Machine-learning estimates, not calculations

The H_i-Ni_i complex in zinc-blende AlAs was studied in ML-HSE06, where its binding energy (positive if they attract) (Fermi level at the valence band's top) equals -0.34 eV. The Mg_Y-N_O complex in cubic Y2O3 (Ia-3) was studied in ML-HSE06, where its binding energy associated with Mg_Y(0) + N_O(+4) → Mg_Y–N_O(+4) equals 1.93 eV. Substitutional La on the Si sublattice paired with a Cl atom at an interstitial site in orthorhombic Si2N2O was studied in estimated HSE06, where its neutral-state association energy equals 2.59 eV. The Au_Ge substitutional defect paired with the Ga-on-Si substitution at nearest-neighbour distance in zinc-blende SiGe (an ordered alloy) was studied in ML-predicted HSE06, where its pair binding energy (Au_Ge(-1) + Ga_Si(-1) → Au_Ge–Ga_Si(-2)) equals 0.01 eV. Within surrogate HSE06, Sn in place of one Al atom beside Cd at an Al site in 2H-AlN is found to have a neutral-state association energy of 4.34 eV. The C-on-Si substitution with Mn at an interstitial site as its nearest neighbour in 4H-SiC was studied in surrogate HSE06, where its binding energy evaluated at mid-gap equals 1.92 eV. Within surrogate HSE06, substitutional La on the In site as a nearest neighbour of N on the P sublattice in zinc-blende InP is found to have a binding energy (positive if they attract) (La_In(0) + N_P(0) → La_In–N_P(0)) of 0.47 eV. The first-neighbour pair formed by the N_O substitutional defect and Hf substituting for Zr in zircon-type ZrSiO4 was studied in ML-HSE06, where its binding energy with the Fermi level at mid-gap equals 0.07 eV. Within ML-estimated HSE06, La on Hf's site next to Ni on Hf's site in monoclinic HfO2 is found to have a binding energy (positive if they attract) (La_Hf(+1) + Ni_Hf(+1) → La_Hf–Ni_Hf(+2)) of 0.82 eV. The 1NN complex of one As atom in place of a host O atom with a single N atom replacing O in α-quartz SiO2 was studied in ML-predicted HSE06, where its binding energy (Fermi level at the valence band's top) equals 1.98 eV. Within ML-estimated HSE06, Cd on Ce's site next to Cl on O's site in cubic CeO2 is found to have a pair binding energy at total charge +3 of 1.49 eV. Ga occupying one In site directly beside one Be atom in place of a host In atom in bixbyite In2O3 (Ia-3) was studied in surrogate HSE06, where its complex binding energy for total charge 0 equals 0.12 eV. The nearest-neighbour configuration of Fe occupying one Al site and Fe on the Al sublattice in α-Al2O3 (R-3c) was studied in ML-predicted HSE06, where its binding energy for E_F pinned at mid-gap equals 0.29 eV. The B_Zr-Te_O complex in HfZrO4 (Pc) (an ordered alloy) was studied in surrogate HSE06, where its binding energy (positive if they attract) (B_Zr(+1) + Te_O(+6) → B_Zr–Te_O(+7)) equals 4.65 eV. Within ML-estimated HSE06, Te on Si's site next to interstitial K in c-Si is found to have a pair binding energy at total charge +2 of -0.21 eV. Se at a site normally held by O next to Ga at a site normally held by Zr in monoclinic ZrO2 (P21/c) was studied in ML-estimated HSE06, where its energy lowering upon pairing, Ga_Zr(-1) + Se_O(+4) → Ga_Zr–Se_O(+3) equals 2.57 eV.